Rough figures, taken from calculations and perturbed at random

approximate r2SCAN run on GaAs, P interstitial carrying total charge -1, zinc-blende finished: rate-limiting migration barrier (in all three dimensions) = 0.55 eV
approximate HSE06 run on C in Fd-3m, Ge substituting for C next to a single Be atom replacing C finished: pair binding energy at total charge 0 = 2.79 eV